README: all listed values are machine-learned estimates of what the stated method would give and should not be cited as calculations or measurements. Some random noise has been added.

The binding energy (energy released when two neutral defects form a neutral pair) that estimated HSE06 assigns to Ca on the Al sublattice with Bi at a site normally held by O as its nearest neighbour in Al2O3 (R-3c) is 2.0 eV.
With the estimated HSE06 functional, the pair binding strength (energy by which the neutral pair lies below its separate neutral constituents) for the 1NN complex of a single W atom replacing Si with Bi on the Ge sublattice in SiGe, ordered as zinc blende (the real alloy is random) works out to 1.34 eV.
We consider the Hf_i defect at the boundary between Si(111) and a film of TaNi2 (relaxed from COD 1522278) (remark: an idealized interface), for which the estimated r2SCAN segregation energy (final minus initial energy as the dopant leaves the semiconductor interior for the best interface site) is -2.1 eV.
With exchange and correlation described by estimated r2SCAN, the interfacial segregation energy (energy at the preferred interface site, taking the semiconductor interior as zero) for S on a host lattice site at the interface between WGe2 and Si(001) (remark: an idealized interface) is -2.0 eV.
Going by estimated r2SCAN, the segregation energy for the Zn interstitial at the plane of contact between Au and Ge(001) (remark: an idealized interface) should be about -3.4 eV.
For the V3Ge (relaxed from COD 1538974)/Si(001) interface with interstitial H (remark: an idealized interface), the minimum segregation energy (interface minus semiconductor interior, at the most favourable site) expected from estimated r2SCAN is about -0.93 eV.
The value we adopt for the estimated HSE06 pair binding energy (energy of the isolated neutral defects minus that of the neutral pair) of the nearest-neighbour pair of As on the O sublattice and a single Ta interstitial in GeO2 (P42/mnm) is 2.6 eV.
When a single Li interstitial adjacent to Na substituting for Ge in germanium (remark: all defects neutral) is treated with estimated HSE06, the pairwise binding energy is about 1.6 eV.
The estimated HSE06 overall binding energy for a complex of one vacancy and two Ga and two As on adjoining lattice sites in Ge (Fd-3m) (remark: all defects neutral) is 3.88 eV.
The value we adopt for the estimated HSE06 neutral-pair binding energy of one Sr atom in place of a host In atom directly beside one Cl atom in place of a host As atom in InGaAs2 is 2.0 eV.
Using estimated HSE06, we find that the neutral-pair binding energy for the first-neighbour pair formed by Sb occupying one Ge site and S at an interstitial site in germanium is 0.4 eV.
Question: For Sc on SiGe(001) with the W interstitial at the interface (remark: an idealized interface), what is the dopant segregation energy in estimated r2SCAN? Answer: -1.6 eV.
